Estimates for ideal, clean interfaces

We ran estimated r2SCAN+rVV10 on the LaCd(110)/barium orthoplumbate (110) interface (remark: this method failed a lab check: work of separation) and found that its interface separation energy is 3.4 J m-2.
We ran estimated r2SCAN+rVV10 on Pm-3m HfIr3(111) on Fd-3m NdPt2(111) and found that its interface separation energy is 4.1 J m-2.
When the PtSn$_2$(110)/neodymium scandate (100) interface is calculated with estimated r2SCAN+rVV10 (remark: this method failed a lab check: work of separation), the interface separation energy is 0.8 J m-2.
We ran estimated r2SCAN+rVV10 on the hafnium pentatelluride (010)/hexagonal cadmium sulfide (10-10) interface (remark: this method failed a lab check: work of separation) and found that its interface separation energy is 0.3 J m-2.
We ran estimated r2SCAN+rVV10 on the Hf$_5$Si$_3$(10-10)/HfMo$_2$(110) interface and found that its interface separation energy is 5.7 J m-2.
We ran estimated r2SCAN+rVV10 on P4/mmm NbIr(101) on P-3m1 La2O3(01-11) (remark: this method failed a lab check: work of separation) and found that its interface separation energy is 1.7 J m-2.
We ran estimated r2SCAN+rVV10 on the tungsten diboride (0001)/gallium arsenide (111)B interface (remark: this method failed a lab check: work of separation) and found that its interface separation energy is 3.5 J m-2.
When the bismuth(0001)/V-terminated trivanadium silicide (001) (A15 structure) interface is calculated with estimated r2SCAN+rVV10 (remark: this method has passed no lab check, and failed one on pairs that react), the work of interfacial separation per unit area is 1.8 J m-2.
When the hexagonal niobium nitride (10-12)/Hf$_3$Al$_3$C$_5$(0001) interface is calculated with estimated r2SCAN+rVV10, the interface separation energy is 3.1 J m-2.
We ran estimated r2SCAN+rVV10 on the Zr$_2$Ni(211)/yttrium monosilicide (010) interface and found that its interface separation energy is 2.4 J m-2.
We ran estimated r2SCAN+rVV10 on the YPt$_3$(100)/zinc indium selenide (100) interface (remark: this method failed a lab check: work of separation) and found that its interface separation energy is 2 J m-2.
When the titanium(0001)/alumina(01−12) (corundum structure) interface is calculated with estimated r2SCAN+rVV10 (remark: this method failed a lab check: a work of adhesion's change between two substrates), the work of interfacial separation per unit area is 2.6 J m-2.
We ran estimated r2SCAN+rVV10 on the niobium(110)/Si-terminated trivanadium silicide (111) (A15 structure) interface (remark: this method has passed no lab check, and failed one on pairs that react) and found that its work of interfacial separation per unit area is 4.4 J m-2.
When the FeCo(110)/Pt$_2$Te$_3$(0001) interface is calculated with estimated r2SCAN+rVV10, the interface separation energy is 1.7 J m-2.
We ran estimated r2SCAN+rVV10 on the SiGe(110)/Ge$_2$ON$_2$(110) interface and found that its interface separation energy is 2 J m-2.
We ran estimated r2SCAN+rVV10 on Fm-3m TaN(100) on Pnma PbBr2(100) (remark: this method failed a lab check: work of separation) and found that its interface separation energy is 1 J m-2.
When the tin(101)/tungsten ditelluride (001) interface is calculated with estimated r2SCAN+rVV10, the interface separation energy is 0.4 J m-2.
We ran estimated r2SCAN+rVV10 on the BaPd(010)/silver molybdate (110) interface (remark: this method failed a lab check: work of separation) and found that its interface separation energy is 1.9 J m-2.
We ran estimated r2SCAN+rVV10 on the neodymium oxysulfide (0001)/rubidium bromide (100) interface and found that its interface separation energy is 0.4 J m-2.
When the titanium aluminide (101)/BaAgP(0001) interface is calculated with estimated r2SCAN+rVV10 (remark: this method failed a lab check: work of separation), the interface separation energy is 0.8 J m-2.
When the Co$_2$FeAl(111)/lithium nitride (10-10) interface is calculated with estimated r2SCAN+rVV10 (remark: this method failed a lab check: work of separation), the interface separation energy is 2.3 J m-2.
We ran estimated r2SCAN+rVV10 on the thulium oxyiodide (001)/dysprosium oxytelluride (103) interface and found that its interface separation energy is 0.4 J m-2.
When the FeNi(100)/NdCd(100) interface is calculated with estimated r2SCAN+rVV10, the interface separation energy is 3.4 J m-2.
We ran estimated r2SCAN+rVV10 on I4/mcm Hf2Si(101) on P4/nbm BaAl2Te4(100) (remark: this method failed a lab check: work of separation) and found that its interface separation energy is 1.5 J m-2.
When the tantalum(100)/tin telluride (110) interface is calculated with estimated r2SCAN+rVV10 (remark: this method failed a lab check: work of separation), the interface separation energy is 2.3 J m-2.
When the tantalum diboride (10-11)/palladium(110) interface is calculated with estimated r2SCAN+rVV10, the interface separation energy is 3.4 J m-2.
When the TmAu(100)/dititanium nitride (110) interface is calculated with estimated r2SCAN+rVV10, the interface separation energy is 3.6 J m-2.
When the SrZn$_2$P$_2$(0001)/thorium(IV) nitride (0001) interface is calculated with estimated r2SCAN+rVV10, the interface separation energy is 1.9 J m-2.
We ran estimated r2SCAN+rVV10 on the AgYTe$_2$(101)/gallium germanium telluride (0001) interface and found that its interface separation energy is 0.2 J m-2.
We ran estimated r2SCAN+rVV10 on the palladium(111)/TaN-terminated tantalum nitride (0001) (ε-TaN structure) interface (remark: this method has passed no lab check, and failed one on pairs that react) and found that its work of interfacial separation per unit area is 2.5 J m-2.
When P4/nmm CuMnAs(001) on R-3 Mo3Te4(11-20) is calculated with estimated r2SCAN+rVV10, the interface separation energy is 1.5 J m-2.
When I-42d CuAlS2(101) on Fm-3m LiCl(100) is calculated with estimated r2SCAN+rVV10, the interface separation energy is 0.2 J m-2.